Rough figures, taken from calculations and perturbed at random.

Evaluating the transition level above valence band (+2/+1) for the Si_Zr–O_i complex in monoclinic zirconium oxide (No. 14) (remark: the host may rearrange around Si_Zr–O_i(+2)) with approximate PBE0 gives 1.4 eV.
For the N_B–Si_B complex in hexagonal boron nitride (remark: the host may rearrange around N_B–Si_B(0); the host may rearrange around N_B–Si_B(-1)), the transition level above valence band (0/-1) expected from approximate PBE0 is 4.55 eV.
Approximate PBE0 puts the transition level above valence band (+4/+2) for N on O's site next to a vacancy of Y in cubic Y2O3 (Ia-3) at about 1.4 eV.
When N on P's site next to O on P's site in zinc-blende GaP (F-43m) is treated with approximate DFT (r2SCAN), the transition level above valence band (0/-1) is about 0.9 eV.
Approximate hybrid DFT (HSE06) | the Ge_Si–P_Si complex in beta-trisilicon tetranitride (remark: Ge_Si–P_Si(-3) has rearranged away from the named sites; some electrons of Ge_Si–P_Si(-3) may be the host's own) | transition level above valence band (-1/-3) | 4.99 eV
Entry for the S_N–V_N complex in wurtzite gallium(III) nitride (No. 186): approximate hybrid DFT (HSE06) transition level above valence band (+2/+1) = about 2.2 eV.
Approximate hybrid DFT (HSE06) transition level above valence band (-4/-5) for Ti on Hf's site next to a vacancy of Hf in HfSiO4 (I41/amd) (remark: Ti_Hf–v_Hf(-4) may not be converged; Ti_Hf–v_Hf(-5) may not be converged): about 5.7 eV.
The approximate DFT (r2SCAN) prediction for the transition level above valence band (-1/-2) of Au on Si's site next to interstitial Na in diamond cubic Si (Fd-3m) is about 1.12 eV.
